# A fitted model's guesses for real and hypothetical materials

ZnCu2F12 (P-4m2) / ML-r2SCAN+rVV10 / hydrostatic bulk modulus: 34 GPa